Neural-network predictions for known or invented materials

ML-r2SCAN+rVV10 predicts that ZnGe2Sb2 in C2/m, monoclinic has a resistivity–mean free path product (ρλ) of 90 ×10⁻¹⁶ Ω m².
ML-r2SCAN meta-GGA gives intermetallic FeNi5Pt6 in Cmmm, orthorhombic a resistivity–mean free path product (ρλ) of 8.5 ×10⁻¹⁶ Ω m².
ML-r2SCAN meta-GGA gives Rh2GeRu in Pmc21, orthorhombic a resistivity–mean free path product (ρλ) of 14.2 ×10⁻¹⁶ Ω m².
ML-r2SCAN meta-GGA predicts that the strontium gold germanide Sr3AuGe3 in C2/m, monoclinic has a resistivity–mean free path product (ρλ) of 44.6 ×10⁻¹⁶ Ω m².
ML-r2SCAN meta-GGA predicts that ordered Mg0.5Zn0.5Sc3Ga3 in P-3m1, trigonal has a resistivity–mean free path product (ρλ) of 23.6 ×10⁻¹⁶ Ω m².
ML-r2SCAN meta-GGA gives LaRhAgSn2 in P4/nmm a resistivity–mean free path product (ρλ) of 15.7 ×10⁻¹⁶ Ω m².
ML-r2SCAN meta-GGA predicts that intermetallic Sc3NiRu2Al3 in P-62m, hexagonal has a resistivity–mean free path product (ρλ) of 13.8 ×10⁻¹⁶ Ω m².
ML-r2SCAN meta-GGA gives Ca4Al14In7BiPd7 in P4/mmm a resistivity–mean free path product (ρλ) of 19.5 ×10⁻¹⁶ Ω m².
ML-r2SCAN+rVV10 predicts that Bi3TeS3 in P21/m, monoclinic has a resistivity–mean free path product (ρλ) of 28.5 ×10⁻¹⁶ Ω m².
ML-r2SCAN meta-GGA gives intermetallic Al3Zn9Ru3Pt in Pmmm, orthorhombic a resistivity–mean free path product (ρλ) of 19.6 ×10⁻¹⁶ Ω m².
ML-r2SCAN meta-GGA predicts that the strontium platinum aluminum germanide SrPtAl4Ge2 in R-3m, rhombohedral has a resistivity–mean free path product (ρλ) of 25.4 ×10⁻¹⁶ Ω m².
ML-r2SCAN meta-GGA predicts that the radium tin arsenide Ra5Sn2As in I4/mcm, tetragonal has a resistivity–mean free path product (ρλ) of 586 ×10⁻¹⁶ Ω m².